# Machine-learning estimates (not first-principles results)

| compound | symmetry | system | method | remark | result |
|---|---|---|---|---|---|
| H$_{9}$C$_{14}$BrN$_{6}$ | P2$_{1}$/c, No. 14 | - | ML-r2SCAN+rVV10 | - | electron effective mass 6.9 m_0 |
| calcium titanium silicate | C2/c, No. 15 | zirconium-for-titanium substitution, at the allowed chemical potentials that minimize its formation energy | ML-r2SCAN with HSE06 band edges | further charges may be stable | defect formation enthalpy with the Fermi energy at midgap 0.24 eV |